{"compound": "VO(PO4)", "space_group": "P4/n", "system": "interstitial O, in the growth that favours it most", "method": "ML-r²SCAN+rVV10 with HSE06 band edges", "remark": "further charges may be stable", "defect formation energy at mid-gap [eV]": 2.8}